According to ML-r²SCAN+U, LaPtNbO6 (P312) has an effective hole mass of 3.09 m₀. According to ML-r²SCAN+rVV10, H29C23NO5 (P4/n) has an effective hole mass of 13.2 m₀. At the ML-HSE06 with spin-orbit coupling where it matters, averaged at 300 K level, Sr4In2As3I5 (Amm2) shows a HSE06 mean hole effective mass mh* of 0.60 m₀. According to ML-r²SCAN+U, Cd3Ca3MnO8 (R-3m) has an effective hole mass of 1.93 m₀. According to ML-r²SCAN+rVV10, C8H10N4O4 (P-1) has an effective hole mass of 7.3 m₀. According to ML-r²SCAN+rVV10, without spin-orbit coupling, averaged at 300 K, over all directions, C8H7KO2S (P21/c) has an average hole effective mass of 9.3 m₀. According to ML-r²SCAN+rVV10, BaCa2BiAs (P4mm) has an effective hole mass of 1.50 m₀. At the ML-r²SCAN+rVV10 level, RbCaYBr6 (P-31c) shows an effective hole mass of 5.8 m₀. According to ML-r²SCAN+rVV10, F14H6FeNaN2O4 (P-1) has an effective hole mass of 33 m₀. At the ML-r²SCAN+rVV10 level, Rb2AcUS4 (P2/m) shows an effective hole mass of 2.67 m₀. According to ML-r²SCAN+U, Al9NiBi7Ir14O47 (Pc) has an effective hole mass of 4.1 m₀. At the ML-r²SCAN+rVV10 level, B12H22Si2 (P21/c) shows an effective hole mass of 6.2 m₀.